Ba-Sr-Pt compound Ba3SrPt3 (R-3), (01-12) facet; ML-r²SCAN; work function φ 2.30 eV